Estimated by a model fitted to DFT

According to surrogate r2SCAN+rVV10, SnF$_{4}$(001) [I4/mmm] on CaMg$_{2}$Bi$_{2}$(0001) [P$\bar{3}$m1] has a work of separation of 0.96 J/m².
At the surrogate r2SCAN+rVV10 level, Ru(0001) [P6$_{3}$/mmc] on Ag$_{2}$O(110) [Pn$\bar{3}$m] (remark: this method failed a lab check: work of separation) shows a work of separation of 3.14 J/m².
According to surrogate r2SCAN+rVV10, P6/mmm LaGa2(10-12) on Cmcm ScSi(111) has a work of separation of 1.71 J/m².
According to surrogate r2SCAN+rVV10, Cmcm NiB(111) on F-43m NiMnSb(110) has a work of separation of 2.61 J/m².